Values estimated by a neural network for materials that may not exist (not calculations)

We ran ML-r2SCAN on Ti$_3$Ta$_3$Ni$_2$ in R32, no. 155 and found that its plasma frequency ω$_p$ is 2.94 eV.
When ZnGe8Pd12Pt3 in Ibam is calculated with ML-r2SCAN, the plasma frequency ω$_p$ is 3.20 eV.
When NIr$_6$In$_5$ in Cmmm, no. 65 is calculated with ML-r2SCAN, the plasma frequency ω$_p$ is 4.46 eV.
When MgIr2Ga in Fm-3m is calculated with ML-r2SCAN, the plasma frequency ω$_p$ is 7.22 eV.
We ran ML-r2SCAN on SrMnRhP$_2$ in I$\bar{4}$m2, no. 119 and found that its plasma frequency ω$_p$ is 2.53 eV.
We ran ML-r2SCAN on LaZr2Co9 in R-3m and found that its plasma frequency ω$_p$ is 2.62 eV.
When VAg$_2$ in Pm$\bar{3}$, no. 200 is calculated with ML-r2SCAN, the plasma frequency ω$_p$ is 2.94 eV.
When HfTaNb4C5 in P-1 is calculated with ML-r2SCAN, the Drude plasma frequency calculated with r2SCAN is 3.97 eV.